Machine-learning estimates, not calculations

Formula	Space group	Case	Method	Result
cubic diamond (carbon)	-	Ni at an interstitial site paired with Cr at an interstitial site	estimated HSE	binding energy (positive if they attract) (Cr_i(0) + Ni_i(0) → Cr_i–Ni_i(0)) 2.65 eV
rutile SnO2	P42/mnm	Mg on Sn's site next to interstitial Cu	ML-HSE	binding energy (positive if they attract) (Mg_Sn(-2) + Cu_i(+2) → Mg_Sn–Cu_i(0)) 2.63 eV
4H-silicon carbide	No. 186	substitutional Ti impurity at the Si site paired with a substitutional Se impurity at the Si site	ML-HSE	binding energy (positive if they attract) (Se_Si(0) + Ti_Si(-1) → Se_Si–Ti_Si(-1)) 0.51 eV
wurtzite AlN	P63mc	Zr on Al's site next to interstitial Al	estimated HSE	binding energy (positive if they attract) (between neutral defects) 2.24 eV
zinc-blende ZnS	F-43m	vacancy of Zn next to interstitial N	ML-estimated HSE	binding energy (positive if they attract) (v_Zn(0) + N_i(+2) → v_Zn–N_i(+2)) 2.35 eV
baddeleyite (zirconia)	-	substitutional Se impurity at the O site paired with a substitutional Lu impurity at the Zr site	ML-predicted HSE	binding energy (positive if they attract) (Fermi level at mid-gap) 0.13 eV
α-alumina	No. 167	vacant O site paired with a substitutional Nb impurity at the Al site	surrogate HSE	binding energy (positive if they attract) (Nb_Al(+1) + v_O(+1) → Nb_Al–v_O(+2)) 0.94 eV
beta-silicon nitride	No. 176	substitutional Se impurity at the N site paired with a substitutional Hf impurity at the Si site	ML-HSE	binding energy (positive if they attract) (between neutral defects) 1.29 eV